Estimated by a model fitted to DFT

With surrogate HSE06, we obtain for B on a lattice site next to Cl on a lattice site (BC–ClC) in cubic diamond (carbon) (remark: shallow levels aren't counted) a (0/+) level relative to the valence band maximum of 3.35 eV. With ML-HSE06, we obtain for an interstitial H atom next to an interstitial Na atom (H_i–Na_i) in h-boron nitride (remark: shallow levels aren't counted) a (0/2+) level relative to the valence band maximum of 1.62 eV. Calculations on an interstitial Na atom next to the O self-interstitial (Na_i–O_i) in monoclinic zirconia with ML-HSE06 (remark: shallow levels aren't counted) yield a (−/+) level relative to the valence band maximum of 2.17 eV. Calculations on a N vacancy next to an interstitial Na atom (V_N–Na_i) in β-silicon nitride (space group P63/m, #176) with ML-HSE06 (remark: shallow levels aren't counted) yield a (−/0) level relative to the valence band maximum of 3.92 eV. Calculations on Mo substituting for Zn next to an interstitial Li atom (Mo_Zn–Li_i) in zincite (zinc oxide) with ML-estimated HSE06 (remark: shallow levels aren't counted) yield a (3+/4+) level relative to the valence band maximum of 0.48 eV. Calculations on Be substituting for Hf next to Ti substituting for Hf (BeHf–TiHf) in monoclinic hafnium oxide (space group P21/c, #14) with ML-HSE06 (remark: shallow levels aren't counted) yield a (+/2+) level relative to the valence band maximum of 0.31 eV. Calculations on Au on Si's site next to interstitial Be in 4H-SiC (space group P63mc) with ML-estimated HSE06 (remark: shallow levels aren't counted) yield a (0/+) level relative to the valence band maximum of 0.71 eV. With surrogate HSE06, we obtain for Al substituting for Ga next to a Ga vacancy (AlGa–VGa) in zinc-blende gallium arsenide (space group F-43m, #216) (remark: shallow levels aren't counted) a (−/0) level relative to the valence band maximum of 0.24 eV. Calculations on Zr substituting for Sc next to an interstitial Cu atom (Zr_Sc–Cu_i) in C-type scandium oxide with ML-HSE06 (remark: shallow levels aren't counted) yield a (0/2+) level relative to the valence band maximum of 4.57 eV. With surrogate HSE06, we obtain for Sc substituting for Be next to Sr substituting for Be (ScBe–SrBe) in wurtzite beryllium oxide (space group P63mc, #186) (remark: shallow levels aren't counted) a (3−/−) level relative to the valence band maximum of 9.03 eV. Calculations on Ca substituting for Al next to Mn substituting for Al (CaAl–MnAl) in wurtzite aluminum nitride (space group P63mc, #186) with ML-estimated HSE06 (remark: shallow levels aren't counted) yield a (0/+) level relative to the valence band maximum of 1.17 eV. With ML-predicted HSE06, we obtain for La substituting for Ga next to an interstitial Cl atom (La_Ga–Cl_i) in β-gallium oxide (remark: shallow levels aren't counted) a (+/2+) level relative to the valence band maximum of 0.34 eV. With ML-HSE06, we obtain for B substituting for Hf next to Si substituting for O (BHf–SiO) in ordered Hf0.5Zr0.5O2 (space group Pc, #7) (ordered alloy phase) (remark: shallow levels aren't counted) a (+/3+) level relative to the valence band maximum of 3.21 eV. With ML-predicted HSE06, we obtain for Ag substituting for Ga next to Mg substituting for Ga (AgGa–MgGa) in hexagonal gallium nitride (remark: shallow levels aren't counted) a (−/0) level relative to the valence band maximum of 0.58 eV. With ML-estimated HSE06, we obtain for Ba substituting for Al next to Sn substituting for La (BaAl–SnLa) in rhombohedral lanthanum aluminate (space group R-3c, #167) (remark: shallow levels aren't counted) a (2+/3+) level relative to the valence band maximum of 0.11 eV. Calculations on La substituting for Ga next to Mg substituting for Zn (LaGa–MgZn) in IGZO (InGaZnO4) (space group P2/m, #10) (ordered alloy phase) with ML-HSE06 (remark: shallow levels aren't counted) yield a (0/+) level relative to the valence band maximum of 0.31 eV.